crystal & space group & method & formation energy per atom [eV per atom] \\
\hline
V$_6$Sc$_2$Zr$_4$N$_9$ & Pmmn, No. 59 & ML-r2SCAN & -1.59 \\
Th$_{18}$H$_{13}$N$_5$ & P$\bar{1}$, No. 2 & ML-r2SCAN+rVV10 & -0.75 \\
LaSc2N3 & P61 & ML-r2SCAN & -1.79 \\
Tm$_{11}$S$_{14}$ & P$\bar{1}$, No. 2 & ML-r2SCAN & -2.35 \\
Sn$_2$B$_8$As$_2$Ir$_5$Ru$_5$ & P$\bar{3}$m1, No. 164 & ML-r2SCAN & -0.28 \\
Zr$_2$Hf$_3$N$_4$ & C2/m, No. 12 & ML-r2SCAN & -1.74 \\
Ba6Hf3V15FeSn2 & Pc & ML-r2SCAN & 0.04 \\
Mg8Ag2Ga & Amm2 & ML-r2SCAN & -0.09 \\